Machine-learning estimates, not calculations

Pm-3m Sc3InN(110) on Im-3 IrAs3(110) by surrogate r2SCAN+rVV10 (remark: this method failed a lab check: work of separation) → interface separation energy 3.03 J m⁻²
Sr2Nb2O7(010) [Cmc2_1]/LaSF(001) [P4/nmm] by surrogate r2SCAN+rVV10 → interface separation energy 0.45 J m⁻²
Cmcm NbB(111) on Pm-3m Sc3InN(110) by surrogate r2SCAN+rVV10 → interface separation energy 2.79 J m⁻²
TiRe(100) [Pm-3m]/ThOTe(001) [P4/nmm] by surrogate r2SCAN+rVV10 (remark: this method failed a lab check: work of separation) → interface separation energy 1.56 J m⁻²
P63/mmc Cr2AlC(10-10) on Fm-3m AgBr(110) by surrogate r2SCAN+rVV10 (remark: this method failed a lab check: work of separation) → interface separation energy 0.94 J m⁻²
ErSb(100) [Fm-3m]/Ni3B(010) [Pnma] by surrogate r2SCAN+rVV10 → interface separation energy 2.8 J m⁻²
P-31c Ti3O(0001) on Fd-3m LaMg2(100) by surrogate r2SCAN+rVV10 → interface separation energy 2.66 J m⁻²
CsBr(110) [Pm-3m]/LiCl(100) [Fm-3m] by surrogate r2SCAN+rVV10 → interface separation energy 0.27 J m⁻²
KF(100) [Fm-3m]/Cu3TaS4(100) [P-43m] by surrogate r2SCAN+rVV10 → interface separation energy 0.61 J m⁻²
PtSi(100) [Pnma]/BeSiN2(100) [Pna2_1] by surrogate r2SCAN+rVV10 (remark: this method failed a lab check: work of separation) → interface separation energy 2.56 J m⁻²
NbC(100) [Fm-3m]/Y2BiO2(001) [I4/mmm] by surrogate r2SCAN+rVV10 → interface separation energy 2.07 J m⁻²
Ir(110) [Fm-3m]/Bi2Al4O9(100) [Pbam] by surrogate r2SCAN+rVV10 (remark: this method failed a lab check: work of separation) → interface separation energy 0.75 J m⁻²
TaNi3(010) [Pmmn]/TaB(111) [Cmcm] by surrogate r2SCAN+rVV10 → interface separation energy 5.16 J m⁻²
BaAgP(11-20) [P6_3/mmc]/Si3N4(10-10) [P6_3/m] by surrogate r2SCAN+rVV10 → interface separation energy 1.94 J m⁻²
NbB(010) [Cmcm]/Cs2GeF6(111) [Fm-3m] by surrogate r2SCAN+rVV10 (remark: this method failed a lab check: work of separation) → interface separation energy 0.51 J m⁻²
FeAl3Si2(100) [Pbcn]/Pd2Ge(11-21) [P-62m] by surrogate r2SCAN+rVV10 → interface separation energy 2.49 J m⁻²